Surrogate-model predictions

Within surrogate r²SCAN+rVV10, the hexagonal Ru(10-10)/orthorhombic Pd₃S(111) interface is found to have an ideal work of separation of 3.8 J m-2.

Within surrogate r²SCAN+rVV10, the tetragonal CuMnAs(001)/orthorhombic NaMgF₃(010) interface (remark: this method failed a lab check: work of separation) is found to have an ideal work of separation of 0.72 J m-2.

Within surrogate r²SCAN+rVV10, the orthorhombic YGe₃(010)/cubic PrHg(111) interface is found to have an ideal work of separation of 2.39 J m-2.

Within surrogate r²SCAN+rVV10, the orthorhombic Nb₂B₃(010)/monoclinic Ba₃P₁₄(010) interface (remark: this method failed a lab check: work of separation) is found to have an ideal work of separation of 2.47 J m-2.

Within surrogate r²SCAN+rVV10, the hexagonal Re(10-10)/rhombohedral CuAlO₂(01-12) interface (remark: this method failed a lab check: work of separation) is found to have an ideal work of separation of 1.94 J m-2.

the cubic TiIr₃(110)/tetragonal W₂B(101) interface was studied in surrogate r²SCAN+rVV10, where its ideal work of separation equals 6.99 J m-2.

Fm-3m Pd(100) on P6/mmm YbSi2(11-21) was studied in surrogate r²SCAN+rVV10, where its ideal work of separation equals 4.35 J m-2.

the cubic Ti₃InN(100)/cubic Mo₃Si(110) interface was studied in surrogate r²SCAN+rVV10, where its ideal work of separation equals 4.15 J m-2.

the orthorhombic MoP₂(111)/trigonal ZrSe₂(0001) interface was studied in surrogate r²SCAN+rVV10 (remark: this method failed a lab check: work of separation), where its ideal work of separation equals 0.45 J m-2.

P6/mmm YCu5(0001) on R-3m B(10-11) was studied in surrogate r²SCAN+rVV10 (remark: this method failed a lab check: work of separation), where its ideal work of separation equals 4.01 J m-2.

the orthorhombic LaYO₃(110)/rhombohedral RbErO₂(0001) interface was studied in surrogate r²SCAN+rVV10, where its ideal work of separation equals 0.55 J m-2.

the cubic CaO(100)/cubic Na₂S(111) interface was studied in surrogate r²SCAN+rVV10, where its ideal work of separation equals 0.39 J m-2.

Within surrogate r²SCAN+rVV10, the cubic MgPd(110)/orthorhombic BaSiN₂(010) interface (remark: this method failed a lab check: work of separation) is found to have an ideal work of separation of 0.73 J m-2.

the cubic Cu₃Au(100)/cubic ZnRh₂O₄(100) interface was studied in surrogate r²SCAN+rVV10 (remark: this method failed a lab check: work of separation), where its ideal work of separation equals 2.46 J m-2.

the cubic YAg(111)/tetragonal Mo₃B₂(100) interface was studied in surrogate r²SCAN+rVV10, where its ideal work of separation equals 3.2 J m-2.

Within surrogate r²SCAN+rVV10, the orthorhombic SrBi₂Ta₂O₉(110)/tetragonal CuGaSe₂(101) interface is found to have an ideal work of separation of 0.9 J m-2.

Within surrogate r²SCAN+rVV10, the cubic Fe₃Al(110)/rhombohedral RbTmS₂(10-14) interface (remark: this method failed a lab check: work of separation) is found to have an ideal work of separation of 1.42 J m-2.

Os(0001) on top of Pd₂Si(0001) was studied in surrogate r²SCAN+rVV10 (remark: this method has passed no lab check, and failed one on pairs that react), where its ideal work of separation equals 3.83 J m-2.

Within surrogate r²SCAN+rVV10, the hexagonal Sm(0001)/rhombohedral CuInO₂(01-12) interface (remark: this method failed a lab check: work of separation) is found to have an ideal work of separation of 3.03 J m-2.

Within surrogate r²SCAN+rVV10, the trigonal Te(10-10)/monoclinic HfS₃(001) interface is found to have an ideal work of separation of 0.26 J m-2.

the rhombohedral Sr₂NBr(0001)/cubic RbF(100) interface was studied in surrogate r²SCAN+rVV10, where its ideal work of separation equals 0.15 J m-2.

the cubic Co₂FeAl(110)/cubic ScF₃(110) interface was studied in surrogate r²SCAN+rVV10 (remark: this method failed a lab check: work of separation), where its ideal work of separation equals 0.66 J m-2.

Within surrogate r²SCAN+rVV10, the cubic TiRe(111)/orthorhombic LaAsTe(001) interface (remark: this method failed a lab check: work of separation) is found to have an ideal work of separation of 2.75 J m-2.

the orthorhombic InS(010)/trigonal Ho₂O₂Se(0001) interface was studied in surrogate r²SCAN+rVV10, where its ideal work of separation equals 0.55 J m-2.